Surrogate-model predictions

N on O's site next to interstitial Mn in β-Ga2O3 was studied in ML-estimated HSE06, where its binding energy for all-neutral constituents equals 1.98 eV.

Within ML-estimated HSE06, a Be atom occupying a Zr site paired with Ca on the Zr site in monoclinic ZrO2 [P21/c] is found to have a fixed-charge binding energy for Be_Zr(+1) + Ca_Zr(0) → Be_Zr–Ca_Zr(+1) of 1.48 eV.

The P_Si-Re_Si complex in β-Si3N4 [P63/m] was studied in surrogate HSE06 (remark: shallow levels aren't counted), where its thermodynamic charge transition level (+2/+1) from the valence band equals 2.1 eV.

Mobile interstitial He [0] in CdTe [F-43m] (zinc-blende) was studied in ML-r2SCAN, where its hopping barrier for long-range diffusion equals 0.62 eV.